Machine-learning estimates, not calculations

* P-3m1 ZrS2(0001) on P3121 GaAsO4(0001): ML-predicted r2SCAN+rVV10 work per unit area to separate the interface into two free surfaces 0.49 J m-2
* WC-type MoP (10-11) on antiperovskite Na3OCl (110): ML-predicted r2SCAN+rVV10 (remark: this method failed a lab check: work of separation) work per unit area to separate the interface into two free surfaces 1.18 J m-2
* monoclinic Sb2AsS2 (20-1) on cubic AgBr (110): ML-predicted r2SCAN+rVV10 work per unit area to separate the interface into two free surfaces 0.5 J m-2
* cubic LaTe (100) on cubic MgAg (110): ML-predicted r2SCAN+rVV10 work per unit area to separate the interface into two free surfaces 0.96 J m-2
* cubic SrSe (100) on tetragonal Sr2TiO4 (001): ML-predicted r2SCAN+rVV10 work per unit area to separate the interface into two free surfaces 0.48 J m-2
* monoclinic V2O5 (001) on cubic BAs (110): ML-predicted r2SCAN+rVV10 work per unit area to separate the interface into two free surfaces 0.81 J m-2
* anti-ThCr2Si2-type Gd2BiO2 (001) on rock-salt PaAs (100): ML-predicted r2SCAN+rVV10 work per unit area to separate the interface into two free surfaces 2.44 J m-2
* cubic ZnAl2O4 (110) on cubic CsPbBr3 (110): ML-predicted r2SCAN+rVV10 work per unit area to separate the interface into two free surfaces 0.63 J m-2
* P63/mmc Ru2B3(10-10) on Fm-3m Au(110): ML-predicted r2SCAN+rVV10 work per unit area to separate the interface into two free surfaces 3.1 J m-2
* C15 YRh2 (111) on hexagonal Tm (0001): ML-predicted r2SCAN+rVV10 work per unit area to separate the interface into two free surfaces 3.4 J m-2
* orthorhombic TiGe2 (001) on cubic ScAl3 (111): ML-predicted r2SCAN+rVV10 work per unit area to separate the interface into two free surfaces 2.68 J m-2
* orthorhombic ScGe (001) on hcp Os (0001): ML-predicted r2SCAN+rVV10 work per unit area to separate the interface into two free surfaces 3.39 J m-2